# Output of a DFT surrogate (not simulated directly)

La10Sb51Se39 glass (at.%) by ML-DFT-r2SCAN (remark: a learned potential made the glass) -> static dielectric constant 35.7